Estimates, from a fitted model

# ML-estimated band gap E_g [eV]; ML-estimated atomic volume Ω [Å³ per atom]; ML-estimated hardness [gigapascals]
AgBiGeS$_{3}$ 1.37 23 1.5
Ba$_{2}$V$_{4}$(RhO$_{6}$)$_{3}$ [C2/c, monoclinic] 1.13 13.9 6.3
Rb$_{0.65}$Cs$_{0.35}$Sm$_{2}$Ag$_{3}$Se$_{5}$ 1.66 26 1.5
BaLi2SiS0.02O3.98 6.54 12.4 5.2
Sn$_{0.9}$Cu$_{0.1}$Se$_{2}$ 1.10 26 1.5
Cd$_{0.2}$In$_{2.4}$Ag$_{0.4}$Te$_{3.75}$S$_{0.25}$ 0.77 34 1.4
TlBi$_{2}$S$_{4}$Br 1.27 26 0.9
LiCl$_{0.99}$Br$_{0.01}$ 9.07 17.1 0.31
Bi$_{1.7}$In$_{0.3}$Se$_{3}$ 0.56 28 1.1
BiBr$_{0.6}$Cl$_{0.4}$O 2.84 19.8 1.2
Cs3.88Rb0.12HgSe4HO0.5 1.78 35 0.8
K$_{2}$Y$_{2}$Sb$_{2}$S$_{9}$ 2.07 26 1.6
Fe$_{4}$Ir$_{2}$O$_{9}$ [Pbam, orthorhombic] 1.25 10.4 10
Cs3Bi1.5Sb0.5Br9 2.47 38 0.58
Al$_{5}$Sb$_{3}$O$_{12}$ 3.73 12.4 8
NaDyGeSe4 2.18 26 2.1
Ca$_{4}$LuB$_{3}$O$_{10}$ 6.38 12.3 6.6
RbAlSe$_{1.84}$Te$_{0.16}$ 2.91 31 1.2
Mn$_{0.4}$Zn$_{0.6}$GeN$_{2}$ 2.70 11.9 12
GaAs0.51P0.49 [P63mc] 1.95 21 7.2
Tl$_{2}$SmGaS$_{4}$ 2.27 25 1.6
RbTb$_{9}$(Cd$_{2}$Se$_{9}$)$_{2}$ 1.90 28 2.3
Na6O9Y4 5.78 13.8 3.9
LiBCuO$_{3}$ 2.56 9.7 6.6